Estimates from a network trained on simulations for known or invented materials (not calculations):

1. Cu2CTe3(10-13) surface (space group P3121): ML-RPBE DFT-RPBE CO adsorption energy -0.6 eV
2. glassy B0.45Si0.44P0.11O1.83: ML-r2SCAN+rVV10 (remark: a learned potential made the glass) E 42 GPa
3. CaZnGaF7 (space group P21/c), cobalt substitutional on fluorine (CoF), under the most favorable growth conditions for the defect: ML-r2SCAN with HSE06 band edges (remark: further charges may be stable) E_form (EF at midgap) 1.8 eV
4. SrZr11Sc6BiPb2O6 (space group I4mm): ML-r2SCAN predicted bandgap energy 0.0 eV
5. crystalline Ru3Al on amorphous Al2O3 with 7 O/nm² between them: ML-r2SCAN (remark: a learned potential made the glass; this method failed a lab check) effective metal work function 5.3 eV
6. PdSiSe (space group P213): ML-LDA modulus of rigidity (G) 63 GPa
7. LaAs3O9(10-1) surface (space group P21/m), from the bulk band edges: ML-r2SCAN valence band maximum below the vacuum level 8.0 eV
8. TiAl deposited on β-Ga2O3(100): ML-r2SCAN with HSE06 band edges (remark: this method failed a lab check) electron injection barrier 0.0 eV
9. Zr5Si3 deposited on 4H-SiC(0001): ML-r2SCAN interfacial energy 1.8 J/m²
10. Y4Ga2O9 (space group P21/c): ML-r2SCAN isotope-pure κph at room temperature, averaged over directions (BTE, r2SCAN) 2.3 W/(m K)
11. LaB6 deposited on Ga2AsSb(110): ML-r2SCAN with HSE06 band edges (remark: this method failed a lab check) electron injection barrier 0.1 eV
12. Ba8PdW3Se4S12 (space group C2/m), interstitial chlorine (Cl(i)): an ML model of the study of a defect (r2SCAN, against HSE06's band edges) (remark: further charges may be stable) defect formation energy for a midgap Fermi level, minimized over the allowed atomic chemical potentials 1.4 eV
13. FeGeO2N (space group Cc): ML-r2SCAN modulus of rigidity (G) 68 GPa
14. tetragonal Ba3SiO5(001)/trigonal PtSe2(0001) interface: ML-r2SCAN+rVV10 (remark: this method failed a lab check) W_sep 0.5 J/m²
15. cubic LiCl(100)/orthorhombic AlInN2(100) [wurtzite (11-20)] heterostructure, lattice match 2: ML-r2SCAN+rVV10 with HSE06 band edges valence band lineup (LiCl measured from AlInN2) -2.5 eV
16. glassy Ga0.39Sb0.1B0.51: ML-r2SCAN+rVV10 (remark: a learned potential made the glass) mass density 5.3 g/cm³
17. RbPa(BO3)2 (space group C2/c): ML-r2SCAN (remark: without LO-TO splitting) maximum zone-center phonon frequency (no LO-TO splitting) 1366 cm⁻¹
18. Ca5In2S8 (space group P-3m1), calcium interstitial (Ca(i)): ML-DD-RSH-CAM (remark: further charges may be stable) charge-state transition level (0/+1) referenced to the VBM 2.8 eV
19. MgCuSn2 (space group P21/m): ML-r2SCAN plasma energy 6.1 eV
20. amorphous Ga46Zn27Sn24In3 oxide: ML-r2SCAN+rVV10 (remark: a learned potential made the glass) E 115 GPa
21. ML SnO supported on PtTe2: ML-r2SCAN+rVV10 with HSE06 band edges (remark: this method failed a lab check) electron injection barrier 2.0 eV
22. YNiIrO6 (space group C2), (010) surface: ML-r2SCAN+U valence band maximum below the vacuum level 6.1 eV
23. Ba2AlSbTe5 (space group Pnma): ML-r2SCAN r2SCAN-calculated ε_inf 8
24. film of fcc Pt(100) on perovskite KMgH3(110): ML-r2SCAN+rVV10 with HSE06 band edges (remark: this method failed a lab check) electron injection barrier 0.9 eV
25. Na deposited on O-terminated diamond(110): ML-r2SCAN with HSE06 band edges (remark: this method failed a lab check) electron injection barrier 3.6 eV
26. monoclinic CuAl(001)/cubic Li2Te(111) interface: ML-r2SCAN+rVV10 (remark: this method failed a lab check) W_sep 0.8 J/m²
27. ScSb (space group Fm-3m), (100) surface: ML-RPBE DFT-RPBE adsorption energy E_ads of H 0.9 eV
28. Zn(0001) deposited on B-terminated TiB2(0001): ML-r2SCAN+rVV10 (remark: this method failed a lab check) W_sep 2.4 J/m²
29. PbYCuSe3 (space group Pnma): ML-r2SCAN predicted bandgap energy 1.6 eV
30. film of tetragonal HfH2(112) on trigonal BaMg2As2(10-11), lattice match 2: ML-r2SCAN+rVV10 with HSE06 band edges (remark: this method failed a lab check) electron injection barrier 0.1 eV
31. Ni3Sn4 deposited on Ga2AsSb(001): ML-r2SCAN interfacial energy 0.7 J/m²
32. BeSiAs2 (space group I-42d), arsenic interstitial (As(i)): ML-HSE06 (remark: further charges may be stable) charge-state transition level (0/+1) referenced to the VBM 0.6 eV